| crystal | method | remark | E_form [eV atom⁻¹] |
|---|---|---|---|
| glassy (Al₂O₃)₀.₅₆₂(La₂O₃)₀.₁₁₆(Ta₂O₅)₀.₁₀₇(SiO₂)₀.₂₁₄ | ML-r2SCAN | a learned potential made the glass | -3.18 |
| glassy (Al₂O₃)₀.₄₉₃(SiO₂)₀.₂₆₉(MgO)₀.₁₇₉(TiO₂)₀.₀₆ | ML-r2SCAN | a learned potential made the glass | -3.07 |